Surrogate-model predictions

ML-HSE06 predicts that the nearest-neighbour pair of one As atom in place of a host Al atom and the Cl-on-O substitution in α-Al2O3 in R-3c (remark: shallow levels aren't counted) has a ε(-1/-2) − E_V of 7.37 eV.
ML-HSE06 predicts that magnesium at a zinc site paired with a Na_i interstitial in B4 ZnO has an equilibrium binding energy at the conduction band's bottom of 0 eV.
ML-estimated HSE06 gives the V_C-Cu_i pair in diamond (C) a binding energy at E_F = the valence band's top of 3.28 eV.
ML-HSE06 gives a Ga_Be substitution next to La at a Be site in wurtzite BeO a binding energy (positive if they attract) (Ga_Be(-1) + La_Be(-1) → Ga_Be–La_Be(-2)) of 1.61 eV.
ML-predicted r2SCAN gives Sb_i, q = -1 in GeO2 (α-quartz) a migration barrier of 1.2 eV.
ML-predicted HSE06 predicts that the first-neighbour pair formed by an extra Cu atom between lattice sites and a single F interstitial in 4H-SiC has a E_B (neutral) of 3.64 eV.
ML-predicted HSE06 gives a sulfur atom occupying an oxygen site beside arsenic replacing an oxygen atom in rutile SnO2 a defect-pair binding energy for As_O(+1) + S_O(0) → As_O–S_O(+1) of 1.16 eV.
estimated r2SCAN gives interstitial Mn atoms in charge state +1 in Ga2O3 in C2/m (β-phase) a diffusion barrier of 0.3 eV.
surrogate HSE06 predicts that rhenium hopping via vacancies in Si in Fd-3m (diamond-cubic, on Si's site, paired with a vacancy of Si, charge -2) has a rate-limiting migration barrier of 1.98 eV.
ML-predicted HSE06 gives an extra, interstitial cobalt atom beside lutetium replacing a hafnium atom in monoclinic HfO2 a neutral complex dissociation energy of 4.03 eV.
surrogate HSE06 gives the nearest-neighbour pair of substitutional N on the Ge site and Pd occupying one Ge site in germanium (remark: shallow levels aren't counted) a 0/-1 level relative to the VBM of 0.26 eV.
estimated HSE06 gives one F atom in place of a host N atom adjacent to the As-on-N substitution in wurtzite GaN a fixed-charge binding energy for As_N(0) + F_N(+2) → As_N–F_N(+2) of 0.21 eV.
ML-predicted HSE06 predicts that Zr on Al's site next to interstitial Na in wurtzite AlN has a binding energy when E_F lies at mid-gap of -0.4 eV.
ML-HSE06 predicts that interstitial Cr next to interstitial Li in c-BN has an association energy for Cr_i(-1) + Li_i(0) → Cr_i–Li_i(-1) of 2.13 eV.
ML-estimated HSE06 predicts that a vacancy of Si next to interstitial H in orthorhombic Si2N2O (remark: shallow levels aren't counted) has a CBM-referenced depth of ε(0/-1) of 4.7 eV.
ML-predicted HSE06 predicts that a vacancy of O next to interstitial Na in low quartz (SiO2) (remark: shallow levels aren't counted) has a transition level above valence band (0/-1) of 6.55 eV.
surrogate HSE06 gives a Mn_Zn substitution paired with a Cl atom at an interstitial site in zinc-blende ZnTe a binding energy of the 0 complex of 0.53 eV.
ML-predicted r2SCAN predicts that Pd migration by the interstitial mechanism in ZrO2 in P21/c (monoclinic, charge +3) has an activation energy for migration of 3.38 eV.
ML-HSE06 gives C substituting for In with Cl occupying one O site as its nearest neighbour in cubic In2O3 a binding energy with pair and constituents neutral of 0.87 eV.
estimated HSE06 gives the Si_Hf-Zn_Hf complex in Hf0.5Zr0.5O2 in hafnia's polar orthorhombic form, with Hf and Zr in alternate (001) planes (remark: shallow levels aren't counted) a +2/+1 charge-state transition energy above the VBM of 0.39 eV.